Estimates for ideal, clean interfaces

Crystal	Functional	Remark	Ideal work of separation [J/m²]
AgCoO₂(0001) with a Tc(101̄1) overlayer	ML-predicted r²SCAN+rVV10	this method failed a lab check: work of separation	3.04
monoclinic Al₂O₃(100) with a KF(100) overlayer	ML-predicted r²SCAN+rVV10	-	0.61
Cu(111) on MgCO3(10−14) (calcite structure)	ML-predicted r²SCAN+rVV10	this method failed a lab check: a work of adhesion's change between two substrates	0.53
Al(001) on MgF2(100) (rutile structure)	ML-predicted r²SCAN+rVV10	this method failed a lab check: a work of adhesion's change between two substrates	0.22
K(110) on VC(001) (rock salt structure)	ML-predicted r²SCAN+rVV10	this method has passed no lab check, and failed one on pairs that react	0.84
Ag(001) on top of Ta₃N₅(110)	ML-predicted r²SCAN+rVV10	this method failed its lab check	1.1
Mg(0001) with a Ho(101̄1) overlayer	ML-predicted r²SCAN+rVV10	-	1.76
SrAl₄O₇(001) with a MoB(001) overlayer	ML-predicted r²SCAN+rVV10	this method failed a lab check: work of separation	1.66
Ni₂In₃(011̄1) with a MoP(101̄1) overlayer	ML-predicted r²SCAN+rVV10	-	2.42
Nb₅Se₄(110) with a Ru(0001) overlayer	ML-predicted r²SCAN+rVV10	-	2.61
Ni₂In₃(011̄1) with a ZrNi₃(101̄0) overlayer	ML-predicted r²SCAN+rVV10	-	2.84
I4/mmm NbGa3(001) on Pm-3n Nb3Pt(100)	ML-predicted r²SCAN+rVV10	-	4.19
K(110) on top of AlPO₄(101̄2)	ML-predicted r²SCAN+rVV10	this method failed a lab check: a work of adhesion's change between two substrates	0.52
OsAl₂(001) with a LaVO₄(001) overlayer	ML-predicted r²SCAN+rVV10	-	2.33
YSi(111) with a PtSn(101̄0) overlayer	ML-predicted r²SCAN+rVV10	-	1.71
CdSnP₂(101) with an AgGaSe₂(101) overlayer	ML-predicted r²SCAN+rVV10	-	0.83